Output of a DFT surrogate for real and hypothetical materials (not simulated directly)

amorphous W oxynitride with 46% N by ML-r2SCAN with HSE06's shift (remark: a learned potential made the glass; this method failed a lab check) -> predicted E_Tauc 2.91 eV
amorphous Ta₀.₅₁Nb₀.₄₆Ti₀.₀₃O₂.₄₈ by ML-r2SCAN with HSE06's shift (remark: a learned potential made the glass; this method failed a lab check) -> predicted E_Tauc 4.28 eV
a-SiBAlOxNy (Si:B:Al = 47:35:18, O:N = 73:27) by ML-r2SCAN with HSE06's shift (remark: a learned potential made the glass; this method failed a lab check) -> predicted E_Tauc 5.63 eV
a-Zr0.64Al0.19Hf0.17O1.905 by ML-r2SCAN with HSE06's shift (remark: a learned potential made the glass; this method failed a lab check) -> predicted E_Tauc 5.22 eV
amorphous Al81Zr19 oxynitride with 22% N by ML-r2SCAN with HSE06's shift (remark: a learned potential made the glass; this method failed a lab check) -> predicted E_Tauc 4.32 eV
a-Al0.54Bi0.24Ta0.22O1.72 by ML-r2SCAN with HSE06's shift (remark: a learned potential made the glass; this method failed a lab check) -> predicted E_Tauc 4.29 eV
amorphous Hf60Ti25Al15 oxynitride with 6% N by ML-r2SCAN with HSE06's shift (remark: a learned potential made the glass; this method failed a lab check) -> predicted E_Tauc 3.93 eV
amorphous Hf91Nb9 oxide by ML-r2SCAN with HSE06's shift (remark: a learned potential made the glass; this method failed a lab check) -> predicted E_Tauc 4.54 eV
a-HfLaOxNy (Hf:La = 71:29, O:N = 53:47) by ML-r2SCAN with HSE06's shift (remark: a learned potential made the glass; this method failed a lab check) -> predicted E_Tauc 3.23 eV
a-Ge42Se29Te29 by ML-r2SCAN with HSE06's shift (remark: a learned potential made the glass; this method failed a lab check) -> predicted E_Tauc 0.66 eV
a-Ba51Se28Te21 by ML-r2SCAN with HSE06's shift (remark: a learned potential made the glass; this method failed a lab check) -> predicted E_Tauc 2.38 eV
amorphous Si93Mg7 oxynitride with 43% N by ML-r2SCAN with HSE06's shift (remark: a learned potential made the glass; this method failed a lab check) -> predicted E_Tauc 5.25 eV
amorphous Hf46Mo26La23Al5 oxynitride with 50% N by ML-r2SCAN with HSE06's shift (remark: a learned potential made the glass; this method failed a lab check) -> predicted E_Tauc 3.08 eV
a-Ca0.89Sr0.11O by ML-r2SCAN with HSE06's shift (remark: a learned potential made the glass; this method failed a lab check) -> predicted E_Tauc 4.18 eV
a-AlBSiOxNy (Al:B:Si = 36:32:32, O:N = 75:25) by ML-r2SCAN with HSE06's shift (remark: a learned potential made the glass; this method failed a lab check) -> predicted E_Tauc 5.59 eV
amorphous Al61B27C12 oxide by ML-r2SCAN with HSE06's shift (remark: a learned potential made the glass; this method failed a lab check) -> predicted E_Tauc 6.21 eV
a-B0.51Si0.37Ca0.12O1.625 by ML-r2SCAN with HSE06's shift (remark: a learned potential made the glass; this method failed a lab check) -> predicted E_Tauc 7.31 eV
a-Hf0.79Zr0.14Si0.07O2 by ML-r2SCAN with HSE06's shift (remark: a learned potential made the glass; this method failed a lab check) -> predicted E_Tauc 5.41 eV
a-As14S29Sb21Te36 by ML-r2SCAN with HSE06's shift (remark: a learned potential made the glass; this method failed a lab check) -> predicted E_Tauc 0.88 eV
a-Ba25Mg23Se52 by ML-r2SCAN with HSE06's shift (remark: a learned potential made the glass; this method failed a lab check) -> predicted E_Tauc 2.86 eV
a-Ga0.58Zr0.21Ti0.16Zn0.05O1.66 by ML-r2SCAN with HSE06's shift (remark: a learned potential made the glass; this method failed a lab check) -> predicted E_Tauc 4.37 eV
a-Si0.52Li0.23Ti0.22Bi0.03O1.64 by ML-r2SCAN with HSE06's shift (remark: a learned potential made the glass; this method failed a lab check) -> predicted E_Tauc 4.60 eV
a-BaSiMgOx (Ba:Si:Mg = 47:41:12) by ML-r2SCAN with HSE06's shift (remark: a learned potential made the glass; this method failed a lab check) -> predicted E_Tauc 5.63 eV
a-AlSiOxNy (Al:Si = 53:47, O:N = 73:27) by ML-r2SCAN with HSE06's shift (remark: a learned potential made the glass; this method failed a lab check) -> predicted E_Tauc 5.41 eV